Calculated results with some random noise added

approximate HSE06 gives a missing O atom complexed with La at the Hf position (v_O–La_Hf) in orthorhombic HfO₂ (No. 29) a complex binding energy (La_Hf⁻¹ + v_O⁺² -> (La_Hf-v_O)⁺¹, positive = bound) of 1.18 eV.

approximate HSE06 gives a vacancy of Si next to interstitial Li in diamond cubic Si (Fd-3m) a complex binding energy (v_Si⁰ + Liᵢ⁺¹ -> (v_Si-Liᵢ)⁺¹, positive = bound) of 0.68 eV.

approximate HSE06 gives a H interstitial defect complexed with Be at the Ga position (Hᵢ–Be_Ga) in β-Ga₂O₃ (No. 12) a complex binding energy (Be_Ga⁻¹ + Hᵢ⁺¹ -> (Be_Ga-Hᵢ)⁰, positive = bound) of 0.74 eV.

approximate HSE06 predicts that a missing O atom complexed with Ta at the Hf position (v_O–Ta_Hf) in monoclinic HfO₄Zr (No. 7) (ordered alloy) has a complex binding energy (Ta_Hf⁺¹ + v_O⁰ -> (Ta_Hf-v_O)⁺¹, positive = bound) of 0.54 eV.

approximate HSE06 predicts that Zn at the Al position complexed with C at the Al position (Zn_Al–C_Al) in sapphire (Al₂O₃) (remark: C_Al–Zn_Al(-3) has rearranged away from the named sites; the host may rearrange around C_Al–Zn_Al(-3); the host may rearrange around C_Al(-2)) has a complex binding energy (C_Al⁻² + Zn_Al⁻¹ -> (C_Al-Zn_Al)⁻³, positive = bound) of 0.01 eV.

approximate HSE06 gives N on C's site next to S on C's site in 4H-SiC (P63mc) a complex binding energy (neutral pair from neutral constituents, positive = bound) of 0.76 eV.

approximate HSE06 gives Li at the Mg position complexed with B at the Mg position (Li_Mg–B_Mg) in MgO a complex binding energy (neutral pair from neutral constituents, positive = bound) of 6.48 eV.

approximate HSE06 gives Ga on Zr's site next to Si on Zr's site in monoclinic ZrO2 (P21/c) a complex binding energy (neutral pair from neutral constituents, positive = bound) of 0.68 eV.

approximate HSE06 gives Zr at the Al position complexed with B at the Al position (Zr_Al–B_Al) in AlN a complex binding energy (neutral pair from neutral constituents, positive = bound) of -0.35 eV.

approximate HSE06 gives Ti at the Si position complexed with B at the Si position (Ti_Si–B_Si) in beta-N₄Si₃ a complex binding energy (Fermi level in the middle of the gap, positive = bound) of 0.23 eV.

approximate HSE06 predicts that a Li interstitial defect complexed with substitutional C (Liᵢ–C_Ge) in Ge has a complex binding energy (neutral pair from neutral constituents, positive = bound) of -0.12 eV.

approximate HSE06 predicts that a missing N atom complexed with Si at the Ga position (v_N–Si_Ga) in GaN has a complex binding energy (Si_Ga⁺¹ + v_N⁰ -> (Si_Ga-v_N)⁺¹, positive = bound) of -0.3 eV.

approximate HSE06 predicts that Te at the P position complexed with S at the P position (Te_P–S_P) in GaP (remark: the host may rearrange around S_P–Te_P(0)) has a complex binding energy (neutral pair from neutral constituents, positive = bound) of 0.68 eV.

approximate HSE06 predicts that substitutional Sn complexed with substitutional B (Sn_C–B_C) in cubic C (No. 227) has a complex binding energy (B_C⁻¹ + Sn_C⁰ + h⁺ -> (B_C-Sn_C)⁰, positive = bound) of 1.47 eV.

approximate HSE06 predicts that Na at the Zn position complexed with Ag at the Zn position (Na_Zn–Ag_Zn) in OZn (remark: a level of Na_Zn may be missing) has a complex binding energy (Fermi level in the middle of the gap, positive = bound) of -0.06 eV.

approximate HSE06 predicts that a F interstitial defect complexed with N at the O position (Fᵢ–N_O) in α-quartz O₂Si (No. 154) (remark: N_O–F_i can rearrange into a lower defect; F_i can rearrange into a lower defect) has a complex binding energy (Fermi level in the middle of the gap, positive = bound) of 1.02 eV.

approximate HSE06 predicts that Mg at the In position complexed with Cd at the In position (Mg_In–Cd_In) in InP (remark: the host may rearrange around Cd_In–Mg_In(0)) has a complex binding energy (Cd_In⁻¹ + Mg_In⁻¹ + 2 h⁺ -> (Cd_In-Mg_In)⁰, positive = bound) of 0.29 eV.

approximate HSE06 predicts that Si at the La position complexed with N at the O position (Si_La–N_O) in hexagonal La₂O₃ (remark: N_O–Si_La(+6) may not be converged; the host may rearrange around N_O(+7); N_O(+7) may not be converged) has a complex binding energy (Fermi level at the host's own trapped hole's level, positive = bound) of 0.41 eV.